At the ML-HSE06+SOC level, GaAs/Al0.375Ga0.625As0.5P0.5 on In0.125Ga0.875P(001) (remark: this method failed a lab check) shows a conduction band offset of Al₀.₃₇₅Ga₀.₆₂₅As₀.₅P₀.₅ with respect to GaAs of -0.04 eV.
According to ML-HSE06+SOC, an Al₀.₁₂₅Ga₀.₈₇₅As₀.₈₁₂₅Sb₀.₁₈₇₅/AlP heterostructure on ZnS(001) (remark: this method failed a lab check) has a conduction band offset of AlP with respect to Al₀.₁₂₅Ga₀.₈₇₅As₀.₈₁₂₅Sb₀.₁₈₇₅ of -0.45 eV.
According to ML-HSE06+SOC, Si0.875Sn0.125/Si0.59375Ge0.3125Sn0.09375 on Si(110) (remark: this method failed a lab check) has a conduction band offset of Si₀.₅₉₃₇₅Ge₀.₃₁₂₅Sn₀.₀₉₃₇₅ with respect to Si₀.₈₇₅Sn₀.₁₂₅ of 0.09 eV.
At the ML-HSE06+SOC level, a GaAs/InGaP (In content 93.75%) heterostructure on InP(001) (remark: this method failed a lab check) shows a conduction band offset of In₀.₉₃₇₅Ga₀.₀₆₂₅P with respect to GaAs of 0.09 eV.
At the ML-HSE06+SOC level, an AlGaAs (Al content 12.5%)/AlGaAs (Al content 50%) heterostructure on In₀.₂₅Ga₀.₇₅As(001) (remark: this method failed a lab check) shows a conduction band offset of Al₀.₅Ga₀.₅As with respect to Al₀.₁₂₅Ga₀.₈₇₅As of 0.36 eV.
According to ML-HSE06+SOC, MgSe0.125Te0.875/Hg0.4375Mg0.5625Te on CdTe(001) (remark: this method failed a lab check) has a conduction band offset of Hg₀.₄₃₇₅Mg₀.₅₆₂₅Te with respect to MgSe₀.₁₂₅Te₀.₈₇₅ of -0.96 eV.
According to ML-HSE06+SOC, a MgSSe (Se content 56.25%)/ZnCdSe (Zn content 87.5%) heterostructure on GaAs(110) (remark: this method failed a lab check) has a conduction band offset of Zn₀.₈₇₅Cd₀.₁₂₅Se with respect to MgS₀.₄₃₇₅Se₀.₅₆₂₅ of -0.60 eV.
At the ML-HSE06+SOC level, an AlGaSb (Al content 12.5%)/InP heterostructure on In₀.₃₇₅Ga₀.₆₂₅As(001) (remark: this method failed a lab check) shows a conduction band offset of InP with respect to Al₀.₁₂₅Ga₀.₈₇₅Sb of -0.51 eV.
At the ML-HSE06+SOC level, In0.375Ga0.625As0.8125Sb0.1875/In0.4375Al0.125Ga0.4375As on In0.5625Al0.4375As(110) (remark: this method failed a lab check) shows a conduction band offset of In₀.₄₃₇₅Al₀.₁₂₅Ga₀.₄₃₇₅As with respect to In₀.₃₇₅Ga₀.₆₂₅As₀.₈₁₂₅Sb₀.₁₈₇₅ of 0.03 eV.
According to ML-HSE06+SOC, an In₀.₁₂₅Ga₀.₈₇₅As₀.₆₈₇₅P₀.₃₁₂₅/AlAs heterostructure on InP(110) (remark: this method failed a lab check) has a conduction band offset of AlAs with respect to In₀.₁₂₅Ga₀.₈₇₅As₀.₆₈₇₅P₀.₃₁₂₅ of 0.64 eV.
According to ML-HSE06+SOC, an AlGaAs (Al content 6.25%)/AlAsSb (Sb content 43.75%) heterostructure on GaAs₀.₄₃₇₅Sb₀.₅₆₂₅(110) (remark: this method failed a lab check) has a conduction band offset of AlAs₀.₅₆₂₅Sb₀.₄₃₇₅ with respect to Al₀.₀₆₂₅Ga₀.₉₃₇₅As of 0.83 eV.
According to ML-HSE06+SOC, an AlAsSb (Sb content 75%)/GaSb heterostructure on Hg₀.₃₁₂₅Cd₀.₆₈₇₅S(110) (remark: this method failed a lab check) has a conduction band offset of GaSb with respect to AlAs₀.₂₅Sb₀.₇₅ of 0.00 eV.
According to ML-HSE06+SOC, In0.5Ga0.5As0.3125P0.6875/In0.4375Ga0.5625As0.5Sb0.5 on GaSb(110) (remark: this method failed a lab check) has a conduction band offset of In₀.₄₃₇₅Ga₀.₅₆₂₅As₀.₅Sb₀.₅ with respect to In₀.₅Ga₀.₅As₀.₃₁₂₅P₀.₆₈₇₅ of 0.24 eV.
At the ML-HSE06+SOC level, an AlAs/In₀.₁₈₇₅Al₀.₈₁₂₅As₀.₄₃₇₅P₀.₅₆₂₅ heterostructure on GaAs(001) (remark: this method failed a lab check) shows a conduction band offset of In₀.₁₈₇₅Al₀.₈₁₂₅As₀.₄₃₇₅P₀.₅₆₂₅ with respect to AlAs of -0.09 eV.
According to ML-HSE06+SOC, an In₀.₆₈₇₅Al₀.₃₁₂₅As₀.₈₁₂₅P₀.₁₈₇₅/In₀.₁₂₅Ga₀.₈₇₅As₀.₆₈₇₅Sb₀.₃₁₂₅ heterostructure on InP(001) (remark: this method failed a lab check) has a conduction band offset of In₀.₁₂₅Ga₀.₈₇₅As₀.₆₈₇₅Sb₀.₃₁₂₅ with respect to In₀.₆₈₇₅Al₀.₃₁₂₅As₀.₈₁₂₅P₀.₁₈₇₅ of -0.08 eV.
According to ML-HSE06+SOC, Sn/In0.875Ga0.125As0.375P0.625 on Si0.8125Ge0.1875(001) (remark: this method failed a lab check) has a conduction band offset of In₀.₈₇₅Ga₀.₁₂₅As₀.₃₇₅P₀.₆₂₅ with respect to Sn of -0.19 eV.